None of the values below was calculated or measured; each is a machine-learned estimate of what the named method would yield. Some random noise has been added.

For substitutional Zn on the Si site at the Si(100) face beneath a layer of amorphous ScTaO<sub>4</sub> (remark: an idealized interface; a learned potential made the glass), the segregation energy (negative when the best interface site is more stable than a site inside the semiconductor) at the ML-r²SCAN level of theory is -1.5 eV.
This section concerns an interstitial Hf atom placed at the Be-on-Ge(110) interface (remark: an idealized interface), whose interfacial segregation energy in ML-r²SCAN is -2.56 eV.
In the ML-r²SCAN description of a single H interstitial at the junction of GdSi<sub>2</sub> (ThSi2 type) and Ge(111) (remark: an idealized interface), the interface segregation energy (referenced to the dopant inside the semiconductor, negative if the best interface site attracts it) is -1.8 eV.
ML-r²SCAN puts the segregation energy (negative when the best interface site is more stable than a site inside the semiconductor) for the C-on-Si substitution at the junction of Tl and Si(100) (remark: an idealized interface) at -0.24 eV.
In the case of the W_i defect at the interface that SiGe(110) forms with NiGa (remark: an idealized interface), the interfacial segregation energy from ML-r²SCAN is -2.8 eV.
For interstitial Pd at the junction of Mg and Si(100) (remark: an idealized interface), the segregation energy per dopant atom at the ML-r²SCAN level of theory is -2.02 eV.
Applied to the N interstitial where YC<sub>2</sub> meets Si(110) (remark: an idealized interface), ML-r²SCAN gives the segregation energy (negative when the best interface site is more stable than a site inside the semiconductor) as -1.89 eV.
For a system consisting of the B-on-Si substitution at the plane of contact between ScGa<sub>3</sub> and Si(110) (remark: an idealized interface), the ML-r²SCAN segregation energy (minimum dopant energy over interface sites minus its energy within the semiconductor) is -1.6 eV.
ML-r²SCAN puts the interface segregation energy for Bi at a site normally held by Si at the boundary between Si(111) and a film of PdH (relaxed from COD 1539199) (remark: an idealized interface) at -0.82 eV.
ML-r²SCAN puts the dopant segregation energy (best interface site relative to the semiconductor interior, negative if the interface is preferred) for the O interstitial sitting between the Y<sub>2</sub>Au film and the Si(110) surface (remark: an idealized interface) at -1.59 eV.
The ML-r²SCAN result for the interfacial segregation energy (energy at the preferred interface site, taking the semiconductor interior as zero) of a single Zn interstitial in the interfacial region of RhO<sub>2</sub> (relaxed from COD 1538934)/Ge(111) (remark: an idealized interface) is -2.82 eV.
Our ML-r²SCAN estimate of the best-site segregation energy (interface minus semiconductor interior) for the Na interstitial at the interface between Sr<sub>5</sub>Ge<sub>3</sub> (relaxed from COD 8101451) and Ge(110) (remark: an idealized interface) is -0.52 eV.
With exchange and correlation described by ML-r²SCAN, the segregation energy (final minus initial energy as the dopant leaves the semiconductor interior for the best interface site) for one Sn atom in place of a host Si atom at the Nb (bcc)/Si(100) interface (remark: an idealized interface) is -0.4 eV.
As for one As atom in place of a host Si atom in the interfacial region of Nb<sub>2</sub>Se<sub>3</sub> (relaxed from COD 2107255)/Si(110) (remark: an idealized interface), the interface segregation energy (lowest-energy interface site minus semiconductor bulk site) with ML-r²SCAN comes out at about -0.4 eV.
